ML estimates for possibly hypothetical materials (not simulated directly):

Compound, Symmetry, Functional, Static k value
Mg16ZrSn15P32, "I-4, no. 82", ML-r2SCAN meta-GGA, 10.8
RbMgF3, "Pm-3m, no. 221", ML-r²SCAN and HSE06, 6.14
Sr3CaO4, "Pm-3m, no. 221", ML-r2SCAN meta-GGA, 31.1
Fr2V3FeO9, "Pnnm, no. 58", ML-r²SCAN+U and HSE06, 9.6
MgHfWO6, "R3, no. 146", ML-r2SCAN meta-GGA, 25.1
Tm3Ag3Sb4, "I-43d, no. 220", ML-HSEsol, 32.6
BiAlS3, "Pnma, no. 62", ML-r2SCAN meta-GGA, 27.0
CuHPO4, "R-3, no. 148", ML-r²SCAN and HSE06, 5.04
Rb9Ac9Ce3S8O16, "P21, no. 4", ML-r2SCAN meta-GGA, 16.3
Na3TaSe4, "I-43m, no. 217", ML-r²SCAN and r²SCAN+rVV10, 11.5
CoAgS2, "R-3m, no. 166", ML-r2SCAN meta-GGA, 12.6
Mg2PWO6, "P1, no. 1", "ML-r²SCAN+U+rVV10, with HSE06's ε∞", 11.5
AgBe4VO7, "P63mc, no. 186", ML-r²SCAN0, 14.3
Sr4RhTaO8, "Cmmm, no. 65", ML-r2SCAN meta-GGA, 18.1
MgCaBr5, "P-1, no. 2", "ML-r²SCAN+U, with HSE06's ε∞", 7.8
CsNiCl3, "P63/mmc, no. 194", ML-r²SCAN and r²SCAN+rVV10, 6.04
NaScO2, "C2/c, no. 15", ML-r²SCANh, 14.7
Hg8Cd23OsTe32, "P222, no. 16", ML-r²SCAN and r²SCAN+rVV10, 13.7
Ba3TeS2, "P-3m1, no. 164", ML-r²SCAN and r²SCAN+rVV10, 12.5
BiCuTiO4, "P-1, no. 2", ML-r2SCAN meta-GGA, 32.3
CuGeO3, "R-3, no. 148", ML-r²SCAN and HSE06, 5.26
CaLaCuTe3, Cmcm, ML-r²SCAN and r²SCAN+rVV10, 16.1
Mg2Zn2Hg3S7, Pccn, ML-r2SCAN meta-GGA, 12.1
Ca2La3TbS8, "C2221, no. 20", ML-r2SCAN meta-GGA, 18.6
PbC3N4H2, "P42/mmc, no. 131", ML-r2SCAN meta-GGA, 13.3
SrSb2O6, "P-31m, no. 162", ML-r2SCAN meta-GGA, 8.7
Sr2Ge2AsP3, "C2, no. 5", ML-r2SCAN meta-GGA, 18.6
Ba3SnSi2O8, P213, "ML-r²SCAN+U, with HSE06's ε∞", 14.1
Zn2Al2S5, "C2, no. 5", ML-r²SCAN and r²SCAN+rVV10, 7.7
ZnGa2O4, "P1, no. 1", ML-r2SCAN meta-GGA, 8.5
Ba3CaGe2O6, "P63mc, no. 186", ML-r2SCAN meta-GGA, 15.1
Sr2BiCrO6, "Cm, no. 8", ML-r²SCAN+U and HSE06, 18.2